Surrogate-model predictions

1. Ibam Na3AgO2 (110)/Fm-3m SrS (100) junction: ML-estimated r2SCAN+rVV10 ideal work of separation 0.6 J m⁻²